1. cubic BaZn4Ni9RhO21 (#229): ML-r2SCAN+U resistivity–mean free path product (ρλ) 47.6 ×10⁻¹⁶ Ω m²